Machine-learning estimates, not calculations

Within ML-estimated HSE, a complex of substitutional zinc on the silicon site and substitutional vanadium on the silicon site in 4H-SiC (remark: shallow levels aren't counted) is found to have a (-2/-3) level relative to the valence band maximum of 3.14 eV.
Within ML-estimated HSE, Cl on O's site next to interstitial Cu in alpha-Al2O3 in R-3c (remark: shallow levels aren't counted) is found to have a (+4/+3) level relative to the valence band maximum of 0.51 eV.
Within estimated HSE, the Sn_Hf-As_Hf associate in monoclinic HfO2 (remark: shallow levels aren't counted) is found to have a (-1/-3) level relative to the valence band maximum of 4.61 eV.
Within estimated HSE, the Ni_i-Be_Zr associate in monoclinic ZrO2 (remark: shallow levels aren't counted) is found to have a (+2/+1) level relative to the valence band maximum of 0.84 eV.
N on O's site next to Sc on La's site in hexagonal La2O3 in P-3m1 was studied in estimated HSE (remark: shallow levels aren't counted), where its (0/-1) level relative to the valence band maximum equals 2.3 eV.
The V_Al-Ta_Al associate in wurtzite AlN in #186 was studied in estimated HSE (remark: shallow levels aren't counted), where its (+1/0) level relative to the valence band maximum equals 1.61 eV.
The Sr_Ge-Ga_Ge associate in rutile GeO2 was studied in ML-estimated HSE (remark: shallow levels aren't counted), where its (-1/-2) level relative to the valence band maximum equals 1.59 eV.
The Fe_Si-C_Si associate in alpha-quartz SiO2 in #154 was studied in estimated HSE (remark: shallow levels aren't counted), where its (-1/-2) level relative to the valence band maximum equals 7.64 eV.